Surrogate-model predictions

According to ML-HSE06, substitutional P on the Si site and a single Si interstitial on neighbouring sites in c-Si (remark: shallow levels aren't counted) has a +3/+1 transition level relative to the CBM (downward) of 1.11 eV.